{"formula": "BaHf0.75Ti0.25O3/La0.5Bi0.5LuO3 heterojunction (substrate: LaInO3(001))", "xc": "an ML model of a dielectric-dependent hybrid+SOC", "remark": "this method failed a lab check", "valence band step from the second layer to the first layer [eV]": -1.09}
{"formula": "CuAs2O6", "sg": "No. 61", "case": "(010) surface", "xc": "ML-r²SCAN+U+rVV10", "surface energy per unit area [J/m2]": 0.85}
{"formula": "Er5Si3 contact on Si(110), with B segregation", "xc": "ML-r²SCAN with HSE06 band edges", "remark": "this method failed a lab check; 4f levels left out", "n-type Schottky barrier height [eV]": 0.40}
{"formula": "Li(110) on an Y2SiO5(−111) (X2 oxyorthosilicate structure) substrate", "xc": "ML-r²SCAN+rVV10", "remark": "this method failed a lab check", "W_sep [J/m2]": 1.11}
{"formula": "RhPd8Ir7", "sg": "No. 8", "case": "(101) surface", "xc": "ML-GGA-PBEsol", "surface energy per unit area [J/m2]": 2.19}
{"formula": "Al2Ca3As4", "sg": "No. 15", "case": "(10-1) surface, from the bulk band edges", "xc": "ML-r²SCAN", "valence band maximum below the vacuum level [eV]": 3.97}
{"formula": "Pd3Hf4Se", "sg": "No. 38", "xc": "ML-r²SCAN", "estimated band gap [eV]": 0.00}
{"formula": "amorphous Ta72Hf23Zr5 oxide", "xc": "ML-r²SCAN+rVV10", "remark": "a learned potential made the glass", "energy of formation from the elements [eV atom⁻¹]": -3.20}